Neural-network predictions for known or invented materials (not simulated directly)

We ran ML-HSE06 on C4H4Li2O6 [Cc] and found that its estimated Eg is 6.30 eV.
We ran ML-r²SCAN+rVV10 with HSE06 band edges on a film of Ag3AsS4 (010) on CdZnTe2 (100) [zincblende (110)] and found that its ΔEv (Ag3AsS4 relative to CdZnTe2) is -0.68 eV.
We ran ML-r2SCAN on a (001) slab of Nb-Pd-Ag compound Nb6Pd2Ag [I4/mmm] and found that its WF is 4.22 eV.
When non-crystalline Ge0.28Si0.45Te0.14Se0.13 is calculated with ML-r²SCAN+rVV10 (remark: a learned potential made the glass), the volumetric mass density is 4.09 g/cm³.
When the (112) surface of ScGe2In5 [I4/mmm] is calculated with ML-r2SCAN, the WF is 4.04 eV.
When the SrSn0.25Ti0.75O3–La0.5Bi0.5ScO3 heterointerface, coherently strained to (001)-oriented SrTiO3 is calculated with an ML model of a dielectric-dependent hybrid with spin–orbit coupling (remark: this method failed a lab check), the ΔEv (SrSn0.25Ti0.75O3 relative to La0.5Bi0.5ScO3) is -0.97 eV.
When the (0001) surface of Sc2Zr [R-3m] is calculated with ML-RPBE, the carbon adsorption energy calculated with the RPBE functional is 0.62 eV.
We ran ML-r2SCAN on the Zn-Au compound Zn3Au [C2/m] and found that its enthalpy of formation is -0.10 eV atom⁻¹.
We ran ML-r²SCAN+rVV10 on AgAsSe3 [Cmc21] and found that its plasma energy ħω_p is 1.72 eV.
When the (001) surface of Ta2Al3 [I41/a] is calculated with an ML model of the study of adsorption in HSE06+D4 (starting from r²SCAN's structures), the HSE06-D4 adsorption energy of CO is -2.12 eV.
When amorphous Si57Hf39B4 oxide is calculated with ML-r2SCAN (remark: a learned potential made the glass), the static relative permittivity εr is 7.5.
When Pa2O3(SiO3)2 [R3] is calculated with ML-HSEsol, the estimated Eg is 5.15 eV.
We ran ML-r2SCAN on YbTaTe3O10 [Pmna] and found that its average electron effective mass is 38 m_e.
We ran ML-r²SCAN+rVV10 with HSE06 band edges on Li on Cd's site in CuCdAlTe3 [Cm] (remark: further charges may be stable) and found that its E(0/-) - E_VBM is 0.06 eV.
When H in an interstitial position in Pa2Se5 (protactinium selenide) [C2/c] (at the chemical potential limit most favorable to the defect) is calculated with ML-r²SCAN+rVV10 with HSE06 band edges (remark: further charges may be stable), the energy of defect formation with the Fermi level at the gap centre is 1.32 eV.
When La2Al4FeNi2Os [P4mm] is calculated with ML-r2SCAN, the enthalpy of formation is -0.44 eV atom⁻¹.